These calculated values have been blurred a little, so none is exact

approximate r2SCAN gives diffusion of the Nb_Ir-V_Ir complex in Ir (Fm-3m, cubic) (fcc) a migration barrier (in all three dimensions) of 2.49 eV. approximate r2SCAN gives interstitial tin (Sn_i) diffusion in HfO2 (Pca21, orthorhombic) (polar orthorhombic, +4 charge state) (remark: r2SCAN's barrier changed by +0.41 eV from the smaller supercell to the larger, so it may not be converged in the cell's size) a migration barrier (along [0 0 1]) of 2.43 eV. approximate HSE06 predicts that interstitial tin (Sn_i) diffusion in Ge (Fd-3m, cubic) (diamond-cubic, neutral) (remark: The lowest form's or the saddle's largest moves, in the smaller cell and then in HSE06, add up to over 0.8 Å, so HSE06's value is less sure) has a migration barrier (in all three dimensions) of 0.77 eV. approximate r2SCAN predicts that diffusion of the Nb_Ru-V_Ru complex in Ru (P63/mmc, hexagonal) (hcp) has a migration barrier (in all three dimensions) of 2.27 eV. approximate HSE06 gives interstitial magnesium (Mg_i) diffusion in ordered Hf0.5Zr0.5O2 (Pc, monoclinic) (ordered ferroelectric, +2 charge state) a migration barrier (along [1 0 0]) of 2.65 eV. approximate r2SCAN predicts that interstitial molybdenum (Mo_i) diffusion in CdTe (F-43m, cubic) (zinc-blende, +1 charge state, unpaired electrons: 5) has a migration barrier (in all three dimensions) of 0.45 eV. approximate r2SCAN gives diffusion of the Fe_B-V_B complex in BN (F-43m, cubic) (zinc-blende, -3 charge state, unpaired electrons: 1) a migration barrier (in all three dimensions) of 4.94 eV. approximate r2SCAN gives interstitial tungsten (W_i) diffusion in ZrO2 (P21/c, monoclinic) (monoclinic, +2 charge state) a migration barrier (along [1 0 1]) of 3.12 eV. approximate HSE06 gives Ca migration by the interstitial mechanism in ZnTe (F-43m) (zinc-blende, charge +2) a migration barrier (in all three dimensions) of 1.69 eV. approximate r2SCAN gives interstitial platinum (Pt_i) diffusion in ZnO (P63mc, hexagonal) (wurtzite, neutral) a migration barrier (within the (0 0 1) plane) of 0.78 eV.